Mg2Ir5GaB2 (P4/mbm, tetragonal), pair of Ga_Mg and Mg_Ga antisite defects, charge: 0 / ML-r2SCAN / close anti-site pair energy 1.75 eV
DyGa2C2 (201) surface (P4/mbm, tetragonal) / ML-PBEsol / γ_surf 1.15 J m⁻²